Calculated results with some random noise added

compound  symmetry  system  method  result
HfO2  -  +2 state of vacancy-mediated S_O (V_O partner), polar orthorhombic  approximate r2SCAN  kinetic barrier to long-range diffusion (along [0 0 1]) 1.88 eV
Si2N2O  -  interstitial Ge with charge +2, orthorhombic  approximate r2SCAN  migration barrier (along [0 0 1]) 0.57 eV
ZrO2  P21/c  As migration by the interstitial mechanism, monoclinic, charge +5  approximate r2SCAN  rate-limiting migration barrier (along [1 0 1]) 3.02 eV
rhombohedral LaAlO3  -  Au in interstitial configuration carrying total charge -1  approximate HSE06  activation energy for migration (within the (1 -1 2) plane) 1.34 eV
bulk 2H-WSe2  -  +1 state of vacancy-assisted Cl on Se sites (with V_Se)  approximate r2SCAN  migration barrier (within the (0 0 1) plane) 3 eV
GeO2  -  vacancy-mediated Si_Ge (V_Ge partner) carrying total charge -4, rutile  approximate r2SCAN  hopping barrier for long-range diffusion (along [0 0 1]) 3.07 eV
GaSb  -  Pd atom at an interstitial site carrying total charge 0, zinc-blende  approximate r2SCAN  activation energy for migration (in all three dimensions) 0.97 eV
Al2O3  C2/m  palladium migration by the interstitial mechanism, θ-phase, charge 0  approximate r2SCAN  energy barrier for diffusion (excluding formation) (along [0 1 0]) 0.17 eV